README: all listed values are machine-learned estimates of what the stated method would give and should not be cited as calculations or measurements. Some random noise has been added.

The ML-predicted r2SCAN+rVV10 relaxed work of separation (cost per unit area of detaching the film, with the impurity on the more favourable face) for Sn(100) bonded to TaN(10-11) (ε-TaN structure) with 7.2e14 atoms/cm² of Ti in between (remark: this method has passed no lab check, and failed one on pairs that react) is 3.25 J/m2.
ML-predicted r2SCAN+rVV10 predicts the work of separation for an overlayer of Sn(100) on Ta-ended aluminium diboride-type TaB2(0001) with C impurities at 1.3e15 cm⁻² at the buried interface (remark: this method has passed no lab check, and failed one on pairs that react) to be 1.2 J/m².
Entry for the TiN(001)/BaO-ended cubic perovskite-type BaTiO3(001) interface after the addition of S at 3.8 atoms per nm² (remark: not checked against measurements): ML-predicted r2SCAN relaxed work of separation = 0.6 J/m².
The value we adopt for the ML-predicted r2SCAN best-site segregation energy (interface minus semiconductor interior) of an interstitial vanadium atom at the boundary between Ge(111) and a film of TaN (remark: an idealized interface) is -3.80 eV.
Our ML-predicted r2SCAN estimate of the interface segregation energy for an interstitial Pd atom where Ta2C (relaxed from COD 8101059) meets Si(001) (remark: an idealized interface) is about -2.17 eV.
As for one Cl atom in an interstitial position with Ti at an interstitial site as its nearest neighbour in Ge (Fd-3m), the complex binding energy (sum of the two neutral formation energies minus that of the neutral pair) with ML-predicted HSE06 comes out at 0.4 eV.
For SiGe, ordered as zinc blende (the real alloy is random) with one Mn atom in an interstitial position sitting right next to an extra Cu atom between lattice sites, the defect-pair binding energy (all species neutral, positive for attraction) at the ML-predicted HSE06 level of theory is 0.6 eV.
The ML-predicted r2SCAN value of the segregation energy (dopant energy at the best interface site minus that inside the semiconductor) for one Na atom in an interstitial position sitting between the VSi2 film and the Ge(111) surface (remark: an idealized interface) is about -0.5 eV.
Within ML-predicted r2SCAN, the interface segregation energy (lowest-energy interface site minus semiconductor bulk site) for one F atom in an interstitial position at the plane of contact between Yb and Ge(111) (remark: an idealized interface) comes to -3.5 eV.
The neutral-interstitial binding energy that ML-predicted HSE06 assigns to N at an interstitial site attached to a vacant site bordered by two Al in substitutional positions in silicon is about 5.0 eV.
The ML-predicted HSE06 result for the association energy (energy released on pairing, with all species neutral) of one O atom in place of a host F atom directly beside the O_F substitutional defect in fluorite CaF2 is about 1.35 eV.
Method: ML-predicted r2SCAN; property: segregation energy per dopant atom; structure: the TiSi (FeB type)/SiGe(110) interface with a single Mo interstitial (remark: an idealized interface); value: -2.6 eV.
We consider As at a site normally held by O directly beside the Te_O substitutional defect in quartz-type GeO2, for which the ML-predicted HSE06 binding energy (energy released when two neutral defects form a neutral pair) is 0.9 eV.
We report the ML-predicted r2SCAN dopant segregation energy for the Ti2Cu3/Si(001) interface with Be on the Si sublattice (remark: an idealized interface) as about -2.2 eV.
Note that the ML-predicted HSE06 neutral binding energy (referenced to the two isolated neutral defects, positive if pairing is favoured) for the Be-on-Ge substitution and interstitial F in adjacent positions in the SiGe, ordered as zinc blende (the real alloy is random) lattice is 1.6 eV.
